Rough figures, taken from calculations and perturbed at random.

Method: approximate r2SCAN+rVV10 with HSE06 band edges; property: conduction band offset E_c(ZnS) − E_c(LiF); structure: P63mc ZnS(10-10) [4H polytype] on Fm-3m LiF(100); value: -4.8 eV.
Note that the approximate r2SCAN+rVV10 with HSE06 band edges conduction band offset E_c(PtTeS) − E_c(TiNBr) for a PtTeS/TiNBr heterobilayer is about 0.29 eV.
Here the conduction band offset E_c(WSTe) − E_c(WS2) for a WSTe/WS2 heterobilayer is given by approximate r2SCAN+rVV10 with HSE06 band edges as 0.56 eV.
Within approximate r²SCAN, the E_m (3D, upper bound) for La migration by the interstitial mechanism in HfO2 (Pca21, polar orthorhombic, charge +3) (remark: In r2SCAN a form with the displaced host atom further from the guest, or the host further rearranged, lies up to 0.3 eV below the lowest compact form; The r2SCAN search in 96 sites also met a path whose top is at only about 2.9 eV) comes to 3.86 eV.
Method: approximate HSE; property: metastable acceptor level (0/1−) below E_c; structure: Y on Ca's site in CaF2 (Fm-3m) (remark: the host may rearrange around Y_Ca(-1)); value: about 0.38 eV.
